Machine-learning estimates, not calculations

{"formula": "tetragonal PrSF(001) covered by cubic Ba3SnO(110)", "xc": "estimated r²SCAN+rVV10", "remark": "this method failed a lab check: work of separation", "work of separation per unit area [J m-2]": 0.67}
{"formula": "TaB(101)–Re(0001) interface", "xc": "estimated r²SCAN+rVV10", "remark": "this method has passed no lab check, and failed one on pairs that react", "interface separation energy [J m-2]": 5.22}
{"formula": "cubic Fe3Si(111) covered by hexagonal Cd(0001)", "xc": "estimated r²SCAN+rVV10", "work of separation per unit area [J m-2]": 2.07}
{"formula": "Fm-3m Pt(110) on Pnnm Ti2Se(100)", "xc": "estimated r²SCAN+rVV10", "work of separation per unit area [J m-2]": 5.09}
{"formula": "trigonal Ni2In3(10-10) covered by cubic Mo(111)", "xc": "estimated r²SCAN+rVV10", "work of separation per unit area [J m-2]": 3.82}
{"formula": "Ccce AuSn4(001) on Fm-3m Rh(111)", "xc": "estimated r²SCAN+rVV10", "work of separation per unit area [J m-2]": 2.73}
{"formula": "4H-structured SiC(11−20)–W(110) interface", "xc": "estimated r²SCAN+rVV10", "remark": "this method failed its lab check", "interface separation energy [J m-2]": 4.27}
{"formula": "corundum-structured Al2O3(11−20)–Ir(111) interface", "xc": "estimated r²SCAN+rVV10", "remark": "this method failed a lab check: a work of adhesion's change between two substrates", "interface separation energy [J m-2]": 1.29}
{"formula": "orthorhombic Ni2Si(100) covered by orthorhombic Ta5B6(010)", "xc": "estimated r²SCAN+rVV10", "work of separation per unit area [J m-2]": 5.19}
{"formula": "cubic YNiSb(100) covered by tetragonal Ga2AsP(001) [zincblende (100)]", "xc": "estimated r²SCAN+rVV10", "work of separation per unit area [J m-2]": 1.53}
{"formula": "cubic ZnSe(110) covered by cubic KCl(100)", "xc": "estimated r²SCAN+rVV10", "work of separation per unit area [J m-2]": 0.24}
{"formula": "orthorhombic LaYO3(110) covered by cubic Pb(111)", "xc": "estimated r²SCAN+rVV10", "remark": "this method failed a lab check: work of separation", "work of separation per unit area [J m-2]": 0.69}
{"formula": "orthorhombic CaTi2O4(001) covered by cubic FeNi3(111)", "xc": "estimated r²SCAN+rVV10", "work of separation per unit area [J m-2]": 2.46}
{"formula": "tetragonal Cu2CdSnS4(001) covered by orthorhombic Cr3C2(100)", "xc": "estimated r²SCAN+rVV10", "remark": "this method failed a lab check: work of separation", "work of separation per unit area [J m-2]": 2.57}
{"formula": "monoclinic Ba3As14(010) covered by orthorhombic NiB(110)", "xc": "estimated r²SCAN+rVV10", "remark": "this method failed a lab check: work of separation", "work of separation per unit area [J m-2]": 1.31}
{"formula": "tetragonal SrZnF4(001) covered by cubic ZnS(110)", "xc": "estimated r²SCAN+rVV10", "work of separation per unit area [J m-2]": 0.64}
{"formula": "Pm-3m YB6(111) on Pm-3m SrHg(111)", "xc": "estimated r²SCAN+rVV10", "work of separation per unit area [J m-2]": 1.52}
{"formula": "cubic Mo3Si(110) covered by tetragonal In(110)", "xc": "estimated r²SCAN+rVV10", "work of separation per unit area [J m-2]": 3.21}
{"formula": "tetragonal Nb5Se4(110) covered by cubic NdZn(110)", "xc": "estimated r²SCAN+rVV10", "work of separation per unit area [J m-2]": 1.64}
{"formula": "trigonal SrMg2Sb2(0001) covered by cubic Rh(111)", "xc": "estimated r²SCAN+rVV10", "remark": "this method failed a lab check: work of separation", "work of separation per unit area [J m-2]": 2.29}
{"formula": "cubic Na(110) covered by cubic NdCd(100)", "xc": "estimated r²SCAN+rVV10", "work of separation per unit area [J m-2]": 0.85}
{"formula": "Fm-3m Pt(110) on P3221 SiO2(10-10)", "xc": "estimated r²SCAN+rVV10", "remark": "this method failed a lab check: work of separation", "work of separation per unit area [J m-2]": 2.32}
{"formula": "trigonal CaMg2N2(0001) covered by cubic NiAl(111)", "xc": "estimated r²SCAN+rVV10", "remark": "this method failed a lab check: work of separation", "work of separation per unit area [J m-2]": 1.82}
{"formula": "MgCO3(10−14)–Cu3Au(111) interface", "xc": "estimated r²SCAN+rVV10", "remark": "this method failed a lab check: a work of adhesion's change between two substrates", "interface separation energy [J m-2]": 0.49}